At the ML-HSE06 + SOC level, In0.1875Al0.25Ga0.5625As/Si0.8125Ge0.15625Sn0.03125 on Si0.3125Ge0.6875(001) (remark: this method failed a lab check) shows a valence band offset ΔE_v (positive if lower in Si0.8125Ge0.15625Sn0.03125) of 0.01 eV.

At the ML model of a dielectric-dependent hybrid + SOC level, the K0.5Ag0.5NbO3–Ca0.5Pb0.5Sn0.75Ge0.25O3 heterointerface, coherently strained to (001)-oriented Ba0.5Pb0.5TiO3 (remark: this method failed a lab check) shows a conduction band offset ΔE_c (positive if lower in K0.5Ag0.5NbO3) of 0.85 eV.

According to ML-r²SCAN with HSE06's shift, a-Si0.79Mg0.14B0.07O0.68N0.76 (remark: a learned potential made the glass; this method failed a lab check) has a predicted Tauc gap of 5.06 eV.

According to ML-HSEsol, BaHg3Zn8Te12 (P1, no. 1) has a ΔH_f of -0.57 eV atom⁻¹.

According to ML-r²SCAN, crystalline Ti3Bi on amorphous HfO2 (remark: a learned potential made the glass; this method failed a lab check) has an effective metal work function of 3.59 eV.

At the ML-r²SCAN level, AlGaN2(0001) with a Hf4CuSi4 overlayer shows an interfacial energy of 0.26 J m⁻².

At the ML-r²SCAN level, the (101) facet of Li2SrSiO4 (I-42m, no. 121) (from the bulk band edges) shows an E_vac − E_VBM of 4.70 eV.

At the ML-r²SCAN level, La2MgMoO6 (P2_1/c, no. 14) shows a ΔH_f of -3.14 eV atom⁻¹.

According to ML-r²SCAN, quasi-harmonic to first order, VSn(BO3)2 (R-3, no. 148) has an α_V/3 at 300 K (r2SCAN) of 5.3 10⁻⁶/K.

At the ML-r²SCAN level, the (001) facet of Y5Sc (Cm, no. 8) shows a workfunction of 3.19 eV.

According to ML-r²SCAN with HSE06 band edges, InGaAs2(001) with a MoIr3 overlayer (remark: this method failed a lab check) has an n-type Schottky barrier height of -0.02 eV.

According to ML-r²SCAN, Tb2FeNiS2 (P4_2/mnm, no. 136) (remark: 4f levels left out) has a predicted band gap of 0.00 eV.

At the ML-HSE06 + SOC level, the In0.25Ga0.75As0.1875Sb0.8125–InAsP (37.5% P) heterointerface, coherently strained to (001)-oriented InP (remark: this method failed a lab check) shows a valence band offset ΔE_v (positive if lower in InAs0.625P0.375) of 0.85 eV.

At the ML-r²SCAN+rVV10 level, an isolated Zr impurity in 9R Cu shows a solution energy referenced to the solute's elemental chemical potential of 0.79 eV.

At the ML-r²SCANh level, Cs2Zr6O13 (C2/m, no. 12) shows a static dielectric constant ε_0 of 14.3.

According to ML-r²SCAN, Ra2Ac3MgB3O12 (R-3, no. 148) has a r2SCAN high-frequency relative permittivity of 3.69.

At the ML-r²SCAN level, Ba2Sn3SiAl4 (P-4m2, no. 115) shows a plasma frequency of 5.00 eV.

According to ML-r²SCAN, the As–S antisite pair in Ag3AsS4 (Pmn2_1, no. 31) (charge: 0) has a defect formation energy E_form of a closely spaced antisite pair of 2.57 eV.

At the ML-r²SCAN with HSE06's shift level, amorphous B61Si39 oxynitride with 13% N (remark: a learned potential made the glass; this method failed a lab check) shows a predicted Tauc gap of 5.95 eV.

According to ML-r²SCAN, Ag3SbTe2S2 (C2) has a r2SCAN high-frequency relative permittivity of 11.7.

At the ML-r²SCAN+rVV10 with HSE06 band edges level, 1L-SnS contacted by nickel disilicide (110) (remark: this method failed a lab check) shows an n-type Schottky barrier height of 1.14 eV.

According to ML-r²SCAN+rVV10 with HSE06 band edges, strontium sulfide (100) with an iridium oxide (110) overlayer (remark: this method failed a lab check) has an n-type Schottky barrier height of 2.05 eV.

At the ML-r²SCAN level, AlGaAs2(110) with a palladium monogermanide overlayer shows an interfacial energy of 0.83 J m⁻².

At the ML-r²SCAN+rVV10 level, the HoRh(111)/tantalum(100) interface (remark: this method failed a lab check) shows a work per unit area to separate the interface into two free surfaces of 4.26 J m⁻².